formula & theory & electron injection barrier [eV] \\
\hline
Cd(0001) on top of GeO$_2$(110) (rutile structure) & ML-r²SCAN+rVV10 with HSE06 band edges & 0.22 \\
Ta(110) on top of Y$_2$O$_3$(110) (bixbyite type) & ML-r²SCAN+rVV10 with HSE06 band edges & 1.52 \\
Cd(0001) on top of Zr-terminated SrZrO$_3$(101) (orthorhombic perovskite type) & ML-r²SCAN+rVV10 with HSE06 band edges & 1.85 \\
Ni(001) on top of WO$_3$($\bar{1}$01) (monoclinic tungsten trioxide type) & ML-r²SCAN+rVV10 with HSE06 band edges & 0.01 \\
Re(0001) on top of Y$_2$SiO$_5$(001) (X2 oxyorthosilicate type) & ML-r²SCAN+rVV10 with HSE06 band edges & 3.11 \\
Mo(110) on top of PbWO$_4$(001) (scheelite type) & ML-r²SCAN+rVV10 with HSE06 band edges & 1.35 \\
Ir(111) on SnO2-ended BaSnO3(001) (cubic perovskite structure) & ML-r²SCAN+rVV10 with HSE06 band edges & 0.39 \\
Al(001) on top of ZrO$_2$($\bar{1}$11) (baddeleyite structure) & ML-r²SCAN+rVV10 with HSE06 band edges & 1.10 \\
Ni(001) on top of AlN(11$\bar{2}$0) (wurtzite type) & ML-r²SCAN+rVV10 with HSE06 band edges & 3.09 \\
Fe(110) on top of AlN(11$\bar{2}$0) (wurtzite type) & ML-r²SCAN+rVV10 with HSE06 band edges & 2.76 \\
Pd(111) on ThO2(111) (fluorite structure) & ML-r²SCAN+rVV10 with HSE06 band edges & 3.15 \\
Cu(111) on top of Si-terminated La$_2$SiO$_5$(010) (X1 oxyorthosilicate type) & ML-r²SCAN+rVV10 with HSE06 band edges & 2.31 \\
Ir(111) on top of SiC(110) (zinc blende structure) & ML-r²SCAN+rVV10 with HSE06 band edges & 0.90 \\
Tl(0001) on top of Sr$_2$TiO$_4$(001) (K2NiF4 type) & ML-r²SCAN+rVV10 with HSE06 band edges & 0.93 \\
Ru(0001) on top of Li$_2$SiO$_3$(100) (lithium metasilicate type) & ML-r²SCAN+rVV10 with HSE06 band edges & 3.27 \\
TiAl(101) on top of SrF$_2$(110) (fluorite type) & ML-r²SCAN+rVV10 with HSE06 band edges & 2.55 \\
Al$_3$Sc(111) on top of BaO(001) (rock salt type) & ML-r²SCAN+rVV10 with HSE06 band edges & 0.38 \\
Ir(111) on PbF2(110) (fluorite structure) & ML-r²SCAN+rVV10 with HSE06 band edges & 2.93 \\
Pt(001) on Ta3N5(011) (pseudobrookite structure) & ML-r²SCAN+rVV10 with HSE06 band edges & 0.59 \\
K(110) on top of Al$_2$O$_3$(0001) (corundum structure) & ML-r²SCAN+rVV10 with HSE06 band edges & 2.90 \\
Mo(110) on top of InTaO$_4$($\bar{1}$11) (wolframite type) & ML-r²SCAN+rVV10 with HSE06 band edges & 1.57 \\
Nb(110) on top of InTaO$_4$(010) (wolframite type) & ML-r²SCAN+rVV10 with HSE06 band edges & 1.15 \\
Bi(0001) on Zr-ended SrZrO3(101) (orthorhombic perovskite structure) & ML-r²SCAN+rVV10 with HSE06 band edges & 2.61 \\
Ca(001) on top of SiO$_2$(0001) (quartz structure) & ML-r²SCAN+rVV10 with HSE06 band edges & 0.85 \\